Surrogate-model predictions

ML-estimated r²SCAN+rVV10 run on P21/c Ba2TiO4(10-1) on P21/m ZrS3(001) finished: work of separation (WoS) = 0.52 J/m2
ML-estimated r²SCAN+rVV10 run on Im-3m Li(100) on Cmcm Fe3Al2Si4(010) finished: work of separation (WoS) = 2.17 J/m2
ML-estimated r²SCAN+rVV10 run on chalcopyrite ZnSnSb2(101) grown on tetragonal CuAlS2(101) finished: work of separation (WoS) = 0.59 J/m2
ML-estimated r²SCAN+rVV10 run on L10 MnPt(110) grown on cubic CsH(110) (remark: this method failed a lab check: work of separation) finished: work of separation (WoS) = 1.1 J/m2
ML-estimated r²SCAN+rVV10 run on tetragonal Co2B(110) grown on fcc Au(100) finished: work of separation (WoS) = 3.46 J/m2
ML-estimated r²SCAN+rVV10 run on Zr(0001) on a LiTaO3(11−20) substrate (remark: this method failed a lab check: a work of adhesion's change between two substrates) finished: interfacial cleavage energy = 2.52 J/m2
ML-estimated r²SCAN+rVV10 run on Bi(0001) on BeO(11−20) (wurtzite structure) (remark: this method failed a lab check: a work of adhesion's change between two substrates) finished: interfacial cleavage energy = 0.29 J/m2
ML-estimated r²SCAN+rVV10 run on CuPd(110) on a La2O3(0001) substrate (remark: this method failed a lab check: a work of adhesion's change between two substrates) finished: interfacial cleavage energy = 1.1 J/m2
ML-estimated r²SCAN+rVV10 run on Fm-3m Co(110) on F-43m InP(100) (remark: this method failed a lab check: work of separation) finished: work of separation (WoS) = 2.69 J/m2
ML-estimated r²SCAN+rVV10 run on CuAu(101) on a LiGaO2(010) substrate (remark: this method failed a lab check: a work of adhesion's change between two substrates) finished: interfacial cleavage energy = 1.14 J/m2
ML-estimated r²SCAN+rVV10 run on CsCl-type NdCd(100) grown on mullite-type Bi2Al4O9(010) (remark: this method failed a lab check: work of separation) finished: work of separation (WoS) = 2.51 J/m2
ML-estimated r²SCAN+rVV10 run on CsCl-type NdCd(100) grown on monoclinic Ga2O3(100) (remark: this method failed a lab check: work of separation) finished: work of separation (WoS) = 1.8 J/m2